| Compound | Symmetry | Case | Functional | Remark | Result |
|---|---|---|---|---|---|
| hexagonal KNbMo$_{2}$Se$_{6}$ (potassium niobium molybdenum selenide) | No. 189 | - | ML-r2SCAN meta-GGA | without LO-TO splitting | top zone-centre optical mode 326 cm^-1 |
| BaMn2V2O8 | I41/acd | - | ML-r²SCAN+U | - | m$_{h}$* 15.4 m0 |
| orthorhombic intermetallic LaMg$_{2}$Cu$_{3}$ | No. 65 | - | ML-r2SCAN meta-GGA | - | estimated energy band gap 0.00 eV |
| amorphous SiO$_{2}$/HfO$_{2}$ gate stack with 75% Ca–25% W oxide dipole layer | - | - | ML-r2SCAN meta-GGA | a learned potential made the glass; this method failed a lab check; the HfO2 is largely crystalline | V$_{t}$ shift -0.674 V |
| non-crystalline Lu$_{0.57}$Mg$_{0.43}$O$_{0.514}$N$_{0.514}$ | - | - | ML-r²SCAN with HSE06's shift | a learned potential made the glass; this method failed a lab check | estimated E$_{g}$ (Tauc) 3.00 eV |
| orthorhombic Ag$_{2}$GeSe$_{2}$S | No. 36 | - | ML-r2SCAN meta-GGA | without LO-TO splitting | top zone-centre optical mode 357 cm^-1 |
| film of Ta$_{2}$C (0001) on Cu$_{2}$CdSiSe$_{4}$ (010) | - | - | ML-r²SCAN+rVV10 with HSE06 band edges | this method failed a lab check | Schottky barrier Φ$_{n}$ 0.55 eV |
| triclinic Ta$_{3}$Ti$_{2}$Co$_{6}$S$_{16}$ (tantalum titanium cobalt sulfide) | No. 1 | - | ML-r²SCAN+rVV10 | - | estimated energy band gap 0.00 eV |
| orthorhombic W$_{8}$O (tungsten oxide) | No. 69 | - | ML-r2SCAN meta-GGA | - | incompressibility 316 GPa |
| RhPb/AlGaSb$_{2}$ (001) stack | - | - | ML-r²SCAN with HSE06 band edges | this method failed a lab check | Schottky barrier Φ$_{n}$ 0.51 eV |
| HfGeCo2Al2 | P21/m | - | ML-r²SCAN+rVV10 | - | estimated energy band gap 0.00 eV |
| (115) tetragonal intermetallic Fe$_{7}$Pd$_{3}$ surface | No. 123 | - | ML-r2SCAN meta-GGA | - | adsorption energy E$_{ads}$ of H at the r2SCAN level -0.69 eV |
| monoclinic CeMgScIn$_{4}$Sn$_{6}$ | No. 8 | - | ML-r2SCAN meta-GGA | - | modulus of elasticity in shear 22.0 GPa |
| tetragonal ordered AgIn$_{0.5}$Al$_{0.5}$Se$_{2}$ | No. 82 | point defect Sn$_\text{In}$ | ML-DD-RSH-CAM | further charges may be stable | (+/0) CTL above the VBM 1.75 eV |
| tetragonal La$_{4}$SbO$_{4}$Cl$_{2}$ | No. 139 | interchange of one Cl atom and one Sb atom, charge: 0 | ML-r2SCAN meta-GGA | - | energy required to interchange two atoms on nearby lattice sites 0.74 eV |
| orthorhombic Bi$_{2}$W$_{2}$S$_{9}$ (bismuth tungsten sulfide) | No. 60 | point defect S$_\text{i}$ | ML-r²SCAN with HSE06 band edges | further charges may be stable | (+/0) CTL above the VBM 0.59 eV |
| SrH14Pb4C6N8O8 | P21/c | - | ML-r²SCAN+rVV10 | - | average electron effective mass 0.89 m0 |
| a-SiO$_{2}$/a-HfO$_{2}$ (oxide layer: 50% Ba + 50% Gd, 3.6×10¹⁴ cations/cm²) | - | - | ML-r2SCAN meta-GGA | a learned potential made the glass; this method failed a lab check; the HfO2 is largely crystalline | V$_{t}$ shift -0.970 V |
| IrO$_{2}$ (100)/GeF$_{2}$ (011) junction | - | - | ML-r²SCAN+rVV10 | this method failed a lab check | ideal work of separation 1.61 J m⁻² |
| Zr2AuZn | P4/mmm | - | ML-r2SCAN meta-GGA | - | estimated energy band gap 0.00 eV |
| TiTe/AlAs (110) stack | - | - | ML-r²SCAN with HSE06 band edges | this method failed a lab check | Schottky barrier Φ$_{n}$ 0.84 eV |
| cubic LaY$_{3}$H$_{8}$ (lanthanum yttrium hydride) | No. 221 | - | ML-r2SCAN meta-GGA | - | formation energy -0.75 eV/atom |
| tetragonal intermetallic HfZnGa$_{4}$Al$_{10}$ | No. 123 | - | ML-r2SCAN meta-GGA | - | ħω_p (r²SCAN) 7.18 eV |
| orthorhombic AgP$_{2}$Pd$_{2}$Au$_{15}$ | No. 29 | - | ML-r2SCAN meta-GGA | - | incompressibility 139 GPa |